{"formula": "AgTaO3/Sr0.5Pb0.5SnO3 interface, (001) orientation, at the in-plane lattice constant of NdGaO3", "xc": "an ML model of a dielectric-dependent hybrid with spin–orbit coupling", "remark": "this method failed a lab check", "conduction band offset ΔE_c (positive if lower in AgTaO3) [eV]": 0.24}
{"formula": "BaZrO3/Ba0.5Pb0.5SnO3 on BaSnO3(001)", "xc": "an ML model of a dielectric-dependent hybrid with spin–orbit coupling", "remark": "this method failed a lab check", "conduction band offset ΔE_c (positive if lower in BaZrO3) [eV]": -2.11}
{"formula": "K0.5Ag0.5TaO3/AgTaO3 on LaGa0.25Sc0.75O3(001)", "xc": "an ML model of a dielectric-dependent hybrid with spin–orbit coupling", "remark": "this method failed a lab check", "conduction band offset ΔE_c (positive if lower in K0.5Ag0.5TaO3) [eV]": 0.07}
{"formula": "LaGa0.5Lu0.5O3/Ba0.5Ca0.5Hf0.25Sn0.75O3 interface, (001) orientation, at the in-plane lattice constant of PbZrO3", "xc": "an ML model of a dielectric-dependent hybrid with spin–orbit coupling", "remark": "this method failed a lab check", "conduction band offset ΔE_c (positive if lower in LaGa0.5Lu0.5O3) [eV]": -2.51}
{"formula": "Sr0.5Pb0.5HfO3/BiGaO3 interface, (001) orientation, at the in-plane lattice constant of KNbO3", "xc": "an ML model of a dielectric-dependent hybrid with spin–orbit coupling", "remark": "this method failed a lab check", "conduction band offset ΔE_c (positive if lower in Sr0.5Pb0.5HfO3) [eV]": -0.70}
{"formula": "BaGeO3/KTa0.75Nb0.25O3 interface, (001) orientation, at the in-plane lattice constant of BaSnO3", "xc": "an ML model of a dielectric-dependent hybrid with spin–orbit coupling", "remark": "this method failed a lab check", "conduction band offset ΔE_c (positive if lower in BaGeO3) [eV]": 1.46}
{"formula": "NaSbO3/CaHfO3 interface, (001) orientation, at the in-plane lattice constant of SrHf0.5Sn0.5O3", "xc": "an ML model of a dielectric-dependent hybrid with spin–orbit coupling", "remark": "this method failed a lab check", "conduction band offset ΔE_c (positive if lower in NaSbO3) [eV]": 3.95}
{"formula": "CaHfO3/PbHfO3 interface, (001) orientation, at the in-plane lattice constant of CaZrO3", "xc": "an ML model of a dielectric-dependent hybrid with spin–orbit coupling", "remark": "this method failed a lab check", "conduction band offset ΔE_c (positive if lower in CaHfO3) [eV]": -2.35}
{"formula": "Ca0.5Pb0.5TiO3/Ba0.5Pb0.5TiO3 interface, (001) orientation, at the in-plane lattice constant of SrTiO3", "xc": "an ML model of a dielectric-dependent hybrid with spin–orbit coupling", "remark": "this method failed a lab check", "conduction band offset ΔE_c (positive if lower in Ca0.5Pb0.5TiO3) [eV]": -0.19}
{"formula": "Sr0.5Pb0.5HfO3/K0.5Na0.5Nb0.5Sb0.5O3 on NaSbO3(001)", "xc": "an ML model of a dielectric-dependent hybrid with spin–orbit coupling", "remark": "this method failed a lab check", "conduction band offset ΔE_c (positive if lower in Sr0.5Pb0.5HfO3) [eV]": -0.26}
{"formula": "Ba0.5Ca0.5HfO3/Sr0.5Pb0.5HfO3 interface, (001) orientation, at the in-plane lattice constant of Sr0.5Pb0.5Sn0.75Ti0.25O3", "xc": "an ML model of a dielectric-dependent hybrid with spin–orbit coupling", "remark": "this method failed a lab check", "conduction band offset ΔE_c (positive if lower in Ba0.5Ca0.5HfO3) [eV]": -0.62}
{"formula": "β-Al0.25Sc0.25Ga1.5O3/β-Al1.25In0.5Ga0.25O3 interface, (001) orientation, at the in-plane lattice constant of β-Ga2O3", "xc": "an ML model of a dielectric-dependent hybrid with spin–orbit coupling", "remark": "this method failed a lab check", "conduction band offset ΔE_c (positive if lower in β-Al0.25Sc0.25Ga1.5O3) [eV]": 0.03}